{"compound": "Mo", "space_group": "Im-3m, #229", "system": "dilute In impurity", "method": "ML-DFT (r2SCAN)", "solution energy E_sol (elemental solute reference) [eV]": 0.84}
{"compound": "C8H10N4NiO6S2", "space_group": "P-1, #2", "method": "ML-r2SCAN+rVV10", "estimated band gap [eV]": 2.17}
{"compound": "C5H9N3O2", "space_group": "Cm, #8", "system": "(51-1) surface", "method": "ML-r2SCAN+rVV10", "specific surface energy [J m⁻²]": 0.19}
{"compound": "Mg2HgZn2Se5", "space_group": "C2, #5", "system": "(101) surface", "method": "ML-r2SCAN+rVV10", "specific surface energy [J m⁻²]": 0.52}
{"compound": "TaN-ended Ta2N (−12−11) (ε-Fe2N structure) covered by Bi (0001)", "method": "ML-r2SCAN+rVV10", "remark": "this method failed a lab check", "work of separation [J m⁻²]": 1.52}
{"compound": "Hf16Cu2Zr3O40", "space_group": "I4/m, #87", "method": "ML-DFT (r2SCAN)", "estimated band gap [eV]": 1.16}
{"compound": "ScOCl", "space_group": "Pmmn, #59", "system": "substitutional N impurity at the O site (NO), in the growth limit that most favours this defect", "method": "ML-r2SCAN+rVV10 with HSE06 band edges", "remark": "further charges may be stable", "ΔHf (EF = E_VBM + Eg/2) [eV]": 1.20}
{"compound": "monolayer ZrS2 on Bi(0001)", "method": "ML-r2SCAN+rVV10 with HSE06 band edges", "remark": "this method failed a lab check", "Schottky barrier to the conduction band [eV]": 0.25}
{"compound": "monoclinic SrGeO3 (11-1) on cubic BaF2 (111)", "method": "ML-r2SCAN+rVV10", "remark": "this method failed a lab check", "work of separation [J m⁻²]": 0.66}
{"compound": "1L-h-BN supported on Sb (0001)", "method": "ML-r2SCAN+rVV10 with HSE06 band edges", "remark": "this method failed a lab check", "Schottky barrier to the conduction band [eV]": 3.09}
{"compound": "KTaO3/NaTaO3 interface, strained to BaTiO3 (001)", "method": "an ML model of a dielectric-dependent hybrid with spin–orbit coupling", "remark": "this method failed a lab check", "CBO (NaTaO3 relative to KTaO3) [eV]": 0.33}
{"compound": "PbLuAuS3", "space_group": "Cmcm, #63", "method": "ML-DFT (r2SCAN)", "heat of formation [eV/atom]": -1.17}